Machine-learning estimates, not calculations

## Li2O(111) (Fm-3m) covered by Mo(100) (Im-3m)
surrogate r²SCAN+rVV10 results
remark: this method failed a lab check: work of separation
work of separation: 1.04 J/m²